Calculated results with some random noise added

Compound & Space group & System & Theory & Remark & Result \\
\hline
hcp Co & - & Ru on Co moving with a neighbouring V_Co & approximate r2SCAN & - & energy barrier for diffusion (excluding formation) (in all three dimensions) 0.78 eV \\
MgO & Fm-3m & interstitial Zn diffusion, rock-salt, charge 0 & approximate r2SCAN & - & migration energy (in all three dimensions) 0.95 eV \\
SnO2 & P42/mnm & +1 state of Br atom at an interstitial site, rutile & approximate r2SCAN & - & migration enthalpy (along [0 0 1]) 0.56 eV \\
garnet Y3Al5O12 & - & Ti(i), q = +2, unpaired electrons: 2 & approximate HSE06 & - & migration barrier (in all three dimensions) 1.27 eV \\
YOF & R-3m & Be on the Y site paired with a Y vacancy in the -4 charge state, rhombohedral & approximate r2SCAN & The guest and the vacancy have formal charges of one sign, so they may repel, and be kept together only by the definition; The lowest form's or the saddle's largest moves, in the smaller cell and then in HSE06, add up to over 0.8 Å, so HSE06's value is less sure & migration enthalpy (within the (0 0 1) plane) 2.22 eV \\
La2O3 & - & diffusing Ag interstitials in the +1 charge state, hexagonal & approximate r2SCAN & - & kinetic barrier to long-range diffusion (within the (0 0 1) plane) 0.71 eV \\
BeO & P63mc & P migration by the interstitial mechanism, wurtzite, charge +5 & approximate r2SCAN & In r2SCAN another form that isn't compact lies up to 0.1 eV below the one that the barrier counts from & long-range migration barrier (within the (0 0 1) plane) 3.01 eV \\
TiO2 & - & +6 state of W in interstitial configuration, anatase & approximate HSE06 & In r2SCAN a form with the displaced host atom further from the guest, or the host further rearranged, lies up to 0.5 eV below the lowest compact form & activation energy for migration (in all three dimensions) 2.22 eV \\
GaP & - & As on P moving with a neighbouring V_P carrying total charge -1, zinc-blende & approximate HSE06 & - & kinetic barrier to long-range diffusion (in all three dimensions) 2.76 eV \\
BAs & - & Cr interstitial with charge 0, zinc-blende & approximate r2SCAN & At the highest saddle the closed shell isn't the lowest electronic state; If the spin changes on the way, to 4 unpaired electrons, the barrier in r2SCAN could be as low as 1.86 eV; If the spin changes on the way, to 4 unpaired electrons, the barrier in HSE06 could be as low as 1.51 eV; If the spin changes on the way, to 2 unpaired electrons, the barrier in r2SCAN in the smaller cell could be as low as 2.58 eV & activation energy for migration (in all three dimensions) 3.37 eV \\
GaN & P63mc & migration of interstitial Ca, wurtzite, charge +2 & approximate r2SCAN & - & migration enthalpy (within the (0 0 1) plane) 1.56 eV \\
Si3N4 & - & mobile interstitial Au [+1], β-phase & approximate HSE06 & - & energy barrier for diffusion (excluding formation) (along [0 0 1]) 0.48 eV \\
ZnTe & F-43m & Na in interstitial configuration carrying total charge +1, zinc-blende & approximate HSE06 & - & activation energy for migration (in all three dimensions) 0.61 eV \\
InGaAs2 & P-4m2 & Mn_i in the +2 charge state, ordered zinc-blende, unpaired electrons: 5 & approximate r2SCAN & - & kinetic barrier to long-range diffusion (within the (0 0 1) plane) 0.7 eV \\
SiGe & F-43m & 0 state of O_i, ordered zinc-blende & approximate r2SCAN & The final single points moved r2SCAN's barrier by -0.16 eV, so it depends on the k-points, or on which electronic state a run finds & activation energy for migration (in all three dimensions) 2.12 eV \\
SiO2 & - & substitutional F on the O sublattice diffusing with a O vacancy, q = +1, α-quartz & approximate HSE06 & r2SCAN's barrier changed by +0.31 eV from the smaller supercell to the larger, so it may not be converged in the cell's size; The r2SCAN search in 72 sites also met a path whose top is at only about 4.1 eV; At the highest saddle the closed shell isn't the lowest electronic state & diffusion barrier (in all three dimensions) 5.41 eV \\
fcc Pt & - & Au on the Pt site paired with a Pt vacancy & approximate r2SCAN & - & rate-limiting migration barrier (in all three dimensions) 0.98 eV \\
ZrSiO4 & I41/amd & migration of interstitial tin, zircon-type, charge +4 & approximate HSE06 & In r2SCAN a form with the displaced host atom further from the guest, or the host further rearranged, lies up to 0.6 eV below the lowest compact form & rate-limiting migration barrier (along [0 0 1]) 0.47 eV \\
LiTaO3 & - & La interstitial in the +3 charge state, rhombohedral & approximate r2SCAN & - & activation energy for migration (within the (0 0 1) plane) 4.98 eV \\
AlN & P63mc & interstitial P atoms, q = -1, wurtzite & approximate HSE06 & - & migration barrier (in all three dimensions) 1.56 eV \\
α-Al2O3 & - & +2 state of diffusing Mo interstitials, unpaired electrons: 2 & approximate r2SCAN & 1 of the search's elastic bands or relaxations gave no result, which could hide a lower path & hopping barrier for long-range diffusion (along [0 0 1]) 3.47 eV \\
ZnSe & F-43m & Si_int(+2), zinc-blende & approximate HSE06 & - & hopping barrier for long-range diffusion (in all three dimensions) 1.02 eV \\
zinc-blende GaAs & - & interstitial N [0], unpaired electrons: 1 & approximate r2SCAN & - & activation energy for migration (in all three dimensions) 1.26 eV \\
MoS2 & P63/mmc & interstitial La in charge state +3, bulk 2H & approximate HSE06 & r2SCAN's barrier changed by -0.38 eV from the smaller supercell to the larger, so it may not be converged in the cell's size & migration barrier (within the (0 0 1) plane) 1.61 eV \\